Note: every value here is a machine-learned estimate of the named method's result; none was calculated or measured. Some random noise has been added.

ML-predicted r2SCAN meta-GGA segregation energy (best interface site versus semiconductor bulk, negative values favour pile-up) for a single boron atom replacing Si at the Si(110) face beneath a layer of CoSi (FeSi type) (remark: an idealized interface): -0.6 eV.
The short answer is that the ML-predicted r2SCAN meta-GGA interface segregation energy (lowest-energy interface site minus semiconductor bulk site) for a substitutional phosphorus atom at the buried interface of a-Y₀.₉Hf₀.₁O₁.₅₅-covered SiGe₃(001) (remark: an idealized interface; a learned potential made the glass) is -0.5 eV.
The predicted segregation energy per atom (most stable interface position minus a position inside the semiconductor) for a substitutional sulfur atom at the buried interface of Ga-covered SiGe(001) (remark: an idealized interface), using ML-predicted r2SCAN meta-GGA, is -1.8 eV.
For a single cobalt interstitial at the YRh₅/Ge(111) interface (remark: an idealized interface), the segregation energy (final minus initial energy as the dopant leaves the semiconductor interior for the best interface site) at the ML-predicted r2SCAN meta-GGA level of theory is -2.2 eV.
Next is tellurium at a site normally held by Si located at the Si(001)/Pt₂Sn₃ boundary (remark: an idealized interface), where ML-predicted r2SCAN meta-GGA puts the dopant segregation energy (best interface site relative to the semiconductor interior, negative if the interface is preferred) at -1.84 eV.
For the segregation energy (minimum dopant energy over interface sites minus its energy within the semiconductor) for one bismuth atom in place of a host Ge atom at the Hf₅Si₃/Ge(111) interface (remark: an idealized interface), the ML-predicted r2SCAN meta-GGA value is -1.3 eV.
Here the segregation energy (best interface site versus semiconductor bulk, negative values favour pile-up) for the iron interstitial at the Si(001) face beneath a layer of VGe₂ (CrSi2 type) (remark: an idealized interface) is given by ML-predicted r2SCAN meta-GGA as -2.6 eV.
Property: interfacial segregation energy; system: the Be_Si substitutional defect at the Y/Si(110) interface (remark: an idealized interface); ML-predicted r2SCAN meta-GGA value: -2.1 eV.
In ML-predicted r2SCAN meta-GGA, the segregation energy (best interface site versus semiconductor bulk, negative values favour pile-up) associated with the Al_Si substitutional defect placed at the YSi (CrB type)-on-SiGe(110) interface (remark: an idealized interface) is 0.4 eV.
Modelling substitutional carbon on the Si site at the buried interface of Hf₃Si₂-covered Si(111) (remark: an idealized interface) with ML-predicted r2SCAN meta-GGA, one finds that the dopant segregation energy (positive if the dopant prefers the semiconductor interior to every interface site) is -0.8 eV.
The ML-predicted r2SCAN meta-GGA data give the minimum segregation energy (interface minus semiconductor interior, at the most favourable site) for a substitutional beryllium atom located at the Ge(110)/Ti₅Si₃ boundary (remark: an idealized interface) as about -1.20 eV.
Entry for the a-CaO/Si(001) interface with a substitutional selenium atom (remark: an idealized interface; a learned potential made the glass): ML-predicted r2SCAN meta-GGA segregation energy (final minus initial energy as the dopant leaves the semiconductor interior for the best interface site) = -0.4 eV.
For the vanadium interstitial in the interfacial region of TaB₂ (AlB2 type)/SiGe(110) (remark: an idealized interface), the interfacial segregation energy (energy at the preferred interface site, taking the semiconductor interior as zero) expected from ML-predicted r2SCAN meta-GGA is -2.2 eV.
